Estimates, from a fitted model

# ML-estimated effective electron mass [m₀]
Al<sub>2</sub>Zn<sub>7</sub>In<sub>2</sub>O<sub>13</sub> is 0.284
Cd<sub>2</sub>Si (Fm-3m, no. 225) is 0.162
SbCl is 0.378
Ag<sub>4</sub>SeS is 0.225
Gd<sub>5</sub>Dy<sub>2</sub>TlS<sub>11</sub> is 1.20
PrRe<sub>3</sub>H<sub>6</sub>O<sub>15</sub> is 4.18
ZnInBiO<sub>4</sub> is 0.54
LaCeOSe<sub>2</sub> is 5.3